Wherever a method is named below, the value is a machine-learned estimate of what it would give, not a calculation or measurement. Some random noise has been added.

Method: estimated HSE06; property: binding energy (energy released when two neutral defects form a neutral pair); structure: a defect pair in quartz-type GeO2 with Sb at a site normally held by O next to the Au_i defect; value: 0.46 eV.
Note that the estimated HSE06 neutral binding energy (referenced to the two isolated neutral defects, positive if pairing is favoured) for the 1NN complex of the Be-on-B substitution with the Te_As substitutional defect in zinc-blende BAs is 2.43 eV.
If estimated HSE06 is used for a single Sb atom replacing Se immediately neighbouring interstitial Ta in bulk 2H-WSe2, the resulting binding energy (drop in energy from two distant neutral defects to one neutral pair) is about 1.72 eV.
Result for a complex of substitutional vanadium on the Hf site and a single Mo interstitial at nearest-neighbour separation in monoclinic HfO2, estimated HSE06 level, neutral-state binding energy: 2.3 eV.
For substitutional Ru on the Hf site with the Si vacancy as its nearest neighbour in HfSiO4, the association energy (energy released on pairing, with all species neutral) expected from estimated HSE06 is about 1.8 eV.
We consider the nearest-neighbour configuration of a single Ag atom replacing Ge and P on the O sublattice in GeO2 (P3121) (remark: all defects neutral), for which the estimated HSE06 defect-defect binding energy is 6.0 eV.
With the estimated HSE06 functional, the defect-defect binding energy for the Mn_Mg substitutional defect next to a single Te atom replacing O in MgO (remark: all defects neutral) works out to 0.67 eV.
[estimated HSE06] The neutral-pair binding energy (positive when the pair is more stable than its separate neutral parts) for a pair of adjacent defects in 3C-SiC comprising the Co_i defect and interstitial Au is 1.8 eV.
Estimated HSE06 predicts the binding energy for Te on the O sublattice directly beside interstitial C in rutile TiO2 (remark: all defects neutral) to be -0.5 eV.
If you need the defect-pair binding energy (all species neutral, positive for attraction) for the Cl interstitial as a nearest neighbour of interstitial B in AlAs, estimated HSE06 gives 2.58 eV.
Property: defect-pair binding energy (all species neutral, positive for attraction); system: a pair of adjacent defects in monolayer WS2 comprising substitutional Te on the S site and one Na atom in place of a host W atom; estimated HSE06 value: 0.5 eV.
If you need the neutral-state binding energy for a complex of substitutional Sb on the Se site and Pd on the Mo sublattice at nearest-neighbour separation in monolayer MoSe2, estimated HSE06 gives about 1.8 eV.
With estimated HSE06, the pair binding strength (energy by which the neutral pair lies below its separate neutral constituents) for the defect formed when a vacant Zn site captures interstitial Sc in ZnTe (F-43m) is 4.2 eV.
Q: What is the estimated HSE06 pair binding strength (energy by which the neutral pair lies below its separate neutral constituents) for the first-neighbour pair formed by one Mo atom in an interstitial position and the Cr-on-Ga substitution in β-Ga2O3? A: 1.7 eV.
In estimated HSE06, the pair binding energy (neutral charge states, negative if unbound) associated with a complex of the As-on-O substitution and Cd at a site normally held by Y at nearest-neighbour separation in bixbyite Y2O3 is 1.8 eV.
Estimated neutral-pair binding energy for the Na interstitial directly beside the Ni-on-In substitution in In0.5Ga0.5As, with In and Ga in alternate (001) planes (the real alloy is mostly random) (estimated HSE06): about 0.64 eV.
